compound	symmetry	theory	RMS Fermi velocity [×10⁵ m/s]
LiMn4P2	P-6m2	ML-r2SCAN	2.28
AcTm12Mg2S17	C2/m	ML-r2SCAN	6.03
AuCa2Ge4Zn3	#115	ML-r2SCAN	8.0
N4NbTa3	#166	ML-r2SCAN	8.8